Estimates for ideal, clean interfaces

| Compound | Method | Remark | Ideal work of separation (W_sep) [J/m²] |
|---|---|---|---|
| I-42m V3S(100) on Fm-3m KCl(110) | surrogate r²SCAN+rVV10 | this method failed a lab check: work of separation | 0.68 |
| Pm-3m LaPd3(110) on P3121 IrGe4(10-11) | surrogate r²SCAN+rVV10 | - | 2.85 |